{"formula": "Ho2AlSn7Rh12", "sg": "P-4m2", "xc": "ML-r2SCAN meta-GGA", "density of states at the Fermi level [per eV per atom]": 0.366}
{"formula": "KAuHg", "sg": "C2/m", "xc": "ML-r2SCAN meta-GGA", "lowest Drude plasma frequency [eV]": 2.79}
{"formula": "Sr2FeNb2O8", "sg": "C2/c", "xc": "ML-r²SCAN+U", "spontaneous magnetization [T]": 0.031}
{"formula": "LiRaInO3", "sg": "P2_1/m", "xc": "ML-r²SCAN + SOC", "SOC-induced valence-band spin splitting [meV]": 0.00}
{"formula": "MgMnTi4O10", "sg": "Pm", "xc": "ML-r²SCAN+U", "predicted smallest direct gap [eV]": 1.81}
{"formula": "mercury gallium sulfide", "sg": "I-4", "xc": "ML-r²SCAN+rVV10 and r²SCAN", "C66 [GPa]": 30.9}
{"formula": "C6H10O2Se", "sg": "Pnma", "xc": "ML-r²SCAN+rVV10 shifted to the HSE06 gap", "long-wavelength Δn": 0.110}
{"formula": "K2Li2SnTe4", "sg": "Fmm2", "xc": "ML-r²SCAN+rVV10 shifted to the HSE06 gap", "n_c(589 nm)": 2.87}
{"formula": "RbBaHf6N9", "sg": "C2", "xc": "ML-r2SCAN meta-GGA", "C33 [GPa]": 230}
{"formula": "SrCuScSe3", "sg": "C2221", "xc": "ML-r2SCAN meta-GGA", "bandgap (r2SCAN, SOC not included) [eV]": 0.82}
{"formula": "B24H20N6O2", "sg": "P-1", "xc": "ML-r²SCAN+rVV10 shifted to the HSE06 gap", "Abbe number": 28.0}
{"formula": "Cs3Y(PO4)2", "sg": "P21", "case": "Cl on O's site", "xc": "ML-HSE06 hybrid DFT", "remark": "further charges may be stable", "(+1/0) defect level below the bottom of the conduction band [eV]": 2.35}
{"formula": "molybdite-structured MoO3(100) covered by Ta(110)", "xc": "ML-r²SCAN+rVV10", "metal–substrate distance [Å]": 1.18}
{"formula": "HfZn3", "sg": "I4/mmm", "xc": "ML-r2SCAN meta-GGA", "phonon contribution to the Helmholtz free energy (T = 600 K) [meV/atom]": -185}
{"formula": "F-43m AlSb(110) on F-43m TiNiSn(110)", "xc": "ML-r²SCAN+rVV10", "interface dipole [eV]": -0.10}
{"formula": "HfTi2N2Sn2", "sg": "R-3m", "xc": "ML-r2SCAN meta-GGA", "atomisation energy per atom [eV atom⁻¹]": 5.67}
{"formula": "LiGeN", "sg": "F-43m", "case": "at 300 K", "xc": "ML-r2SCAN meta-GGA", "cutoff frequency for 50% of the phonon heat transport [1/cm]": 110}
{"formula": "CaB5O7Cl3", "sg": "Cmc2_1", "case": "at 300 K", "xc": "ML-r2SCAN meta-GGA", "lattice thermal conductivity of a polycrystal with 100 nm grains [W m⁻¹ K⁻¹]": 1.72}
{"formula": "NiLa7", "sg": "Fm-3m", "xc": "ML-r2SCAN meta-GGA", "atomisation energy per atom [eV atom⁻¹]": 4.02}
{"formula": "Mn3Pd3Au2", "sg": "Cmmm", "xc": "ML-r2SCAN meta-GGA", "remark": "probably metallic, and in good metals electrons carry most of the heat", "theoretical minimum κ_L [W m⁻¹ K⁻¹]": 0.788}
{"formula": "La2MgRh3", "sg": "P-3m1", "xc": "ML-r2SCAN meta-GGA", "mean acoustic wave velocity [km/s]": 1.89}
{"formula": "Ti3W2O12", "sg": "Pbcn", "xc": "ML-HSE06 hybrid DFT", "refractive index n": 2.04}
{"formula": "Zn2In3TiS8", "sg": "R-3m", "xc": "ML-r²SCAN shifted to the HSE06 gap", "n_c(589 nm)": 2.72}
{"formula": "Tc3Au2", "sg": "R-3m", "xc": "ML-r2SCAN meta-GGA", "interband imaginary permittivity ε″ at 1.5 eV": 43.4}
{"formula": "TlCl2", "sg": "Pnna", "xc": "ML-r²SCAN+rVV10 and r²SCAN", "integrated intensity of the strongest infrared absorption band [km/mol]": 87}
{"formula": "Y6PdV", "sg": "C2/m", "xc": "ML-r2SCAN meta-GGA", "lowest bare plasma energy over all polarisations [eV]": 1.53}
{"formula": "Ba2MnTe3F2", "sg": "Pnma", "xc": "ML-r2SCAN meta-GGA", "C44 [GPa]": 18.6}
{"formula": "Hf3PdPt2In2Al", "sg": "Amm2", "xc": "ML-r2SCAN meta-GGA", "crystallographic density D_x [g cm⁻³]": 12.8}
{"formula": "Sr2Rh6Sb3", "sg": "P-62m", "xc": "ML-r2SCAN meta-GGA", "position of the lowest plasmon resonance [eV]": 13.5}
{"formula": "VMn3C", "sg": "P4/mmm", "xc": "ML-r2SCAN meta-GGA", "maximum on-site magnetic moment [Bohr magnetons]": 3.23}
{"formula": "BaLa3S4", "sg": "P6_3/mmc", "xc": "ML-r²SCAN+rVV10", "solar absorptance α_s (opaque) [%]": 46.6}
{"formula": "Sc2NbNi9", "sg": "P4/mmm", "xc": "ML-r2SCAN meta-GGA", "density of states at the Fermi level [per eV per atom]": 0.341}